A fitted model's guesses for real and hypothetical materials

ML-HSE06 hybrid DFT predicts that triclinic C13H7Cl2N2O2 (P-1, No. 2) has a formation energy per atom of -0.08 eV per atom.
ML-r2SCAN meta-GGA predicts that the (001) surface of tetragonal Au2Zn2Sn (I4/mmm, No. 139) has a surface formation energy of 0.67 J/m^2.
ML-r2SCAN with HSE06's shift predicts that amorphous Si0.74Al0.23B0.03O1.87 (remark: a learned potential made the glass; this method failed a lab check) has an estimated Tauc optical gap of 6.90 eV.
ML-HSE06 hybrid DFT gives monoclinic Li3CuU2S6 (C2/m, No. 12) an estimated Eg of 1.71 eV.
ML-r2SCAN+rVV10 predicts that amorphous Zr0.59La0.41O1.795 (remark: a learned potential made the glass) has a ρ of 5.81 g/cm³.
an ML model of an optimally tuned hybrid with spin-orbit coupling predicts that tetragonal Ga4Si2TeSe (I-42d, No. 122) has an estimated Eg of 1.53 eV.
ML-r2SCAN meta-GGA predicts that PdGe2 (Pa-3) has an average linear thermal expansion coefficient at 300 K of 14.4 ppm/°C.
ML-r2SCAN meta-GGA predicts that amorphous B27Pt7Y66 (remark: a learned potential made the glass) has a formation energy of -0.23 eV per atom.